{"compound": "NiTc3", "space_group": "Immm", "system": "neutral Ni vacancy, Ni-rich", "method": "ML-DFT-r2SCAN", "ΔEf [eV]": 2.55}